At the ML-r²SCAN+rVV10 with HSE06 band edges level, interstitial Ag in SO2 (Pbca) (in the growth that favours it most) (remark: further charges may be stable) shows a formation energy with Fermi level in mid gap of 1.30 eV.
According to ML-r²SCAN+rVV10 with HSE06 band edges, a La substitutional on Ba in orthorhombic Ba2CaBi2 (No. 36) (at the defect's most favorable μ limit) (remark: further charges may be stable) has a formation energy with Fermi level in mid gap of 0.35 eV.
According to an ML model of the study of a defect (r²SCAN, against HSE06's band edges), interstitial Mg in alpha-SrTa2O6 (remark: further charges may be stable) has a defect's formation energy in mid-gap, under the growth that favours it of -2.23 eV.
At the ML-r²SCAN with HSE06 band edges level, a Zn substitutional on Mg in hexagonal MgCH2 (No. 194) (at the defect's most favorable μ limit) (remark: further charges may be stable) shows a formation energy with Fermi level in mid gap of 1.11 eV.
According to an ML model of the study of a defect (r²SCAN+rVV10, against HSE06's band edges), interstitial Na in tetragonal Ga2BiP (No. 122) (remark: further charges may be stable) has a defect's formation energy in mid-gap, under the growth that favours it of 1.21 eV.
At the ML-r²SCAN with HSE06 band edges level, a F substitutional on O in triclinic Sr3Al4O9 (No. 2) (at the defect's most favorable μ limit) (remark: further charges may be stable) shows a formation energy with Fermi level in mid gap of -0.55 eV.
At the ML-r²SCAN with HSE06 band edges level, an In antisite on the Mg site in monoclinic Mg3In2Se6 (No. 9) (at the defect's most favorable μ limit) (remark: further charges may be stable) shows a formation energy with Fermi level in mid gap of -0.34 eV.
At the ML-r²SCAN with HSE06 band edges level, a Cl substitutional on O in scheelite CaWO4 (at the defect's most favorable μ limit) (remark: further charges may be stable) shows a formation energy with Fermi level in mid gap of 1.36 eV.
According to ML-r²SCAN+rVV10 with HSE06 band edges, a vacant Ag site in monoclinic AgZnGaTe3 (No. 8) (at the defect's most favorable μ limit) (remark: further charges may be stable) has a formation energy with Fermi level in mid gap of -0.09 eV.
At the ML-r²SCAN with HSE06 band edges level, an I antisite on the Au site in cubic I3AuO2 (No. 214) (at the defect's most favorable μ limit) (remark: further charges may be stable) shows a formation energy with Fermi level in mid gap of 0.82 eV.
According to ML-r²SCAN with HSE06 band edges, an Ir substitutional on Si in tetragonal MgB2SiN4 (No. 121) (at the defect's most favorable μ limit) (remark: further charges may be stable) has a formation energy with Fermi level in mid gap of 5.28 eV.
At the ML-r²SCAN with HSE06 band edges level, a Mg antisite on the In site in orthorhombic CuMgInTe3 (No. 20) (at the defect's most favorable μ limit) (remark: further charges may be stable) shows a formation energy with Fermi level in mid gap of 0.07 eV.